Within ML-r²SCAN, InMg2LiTe4Se3 in P-1 is found to have a predicted band gap Eg of 0.8 eV.
Y3Ni14Pb2 in I4/mmm was studied in ML-r²SCAN, where its predicted band gap Eg equals 0.0 eV.
Within ML-r2SCAN+rVV10, In32GePu30Te in P-3m1 is found to have a predicted band gap Eg of 0.0 eV.
CdZnTi2Li4O8 in Pm was studied in ML-r2SCAN+U, where its predicted band gap Eg equals 3.1 eV.
Within ML-r²SCAN, Zn2SiO4 in I-42m is found to have a predicted band gap Eg of 3.4 eV.
Within ML-GGA-PBEsol, CuHfGe in P-62m is found to have a predicted band gap Eg of 0.0 eV.
YCuI2 in Cc was studied in ML-r²SCAN, where its predicted band gap Eg equals 1.1 eV.
Within ML-r²SCAN, PtCoV6 in Pm-3 is found to have a predicted band gap Eg of 0.0 eV.
Ho3Er3Ga4Ni12 in P2/m was studied in ML-r²SCAN (remark: 4f levels left out), where its predicted band gap Eg equals 0.0 eV.
Within ML-r²SCAN, Zr6Ru5La in Immm is found to have a predicted band gap Eg of 0.0 eV.
Ba9Sb2Te6 in P-31m was studied in ML-r2SCAN+rVV10, where its predicted band gap Eg equals 1.0 eV.
Al2PtHf2 in P4/mbm was studied in ML-r²SCAN, where its predicted band gap Eg equals 0.0 eV.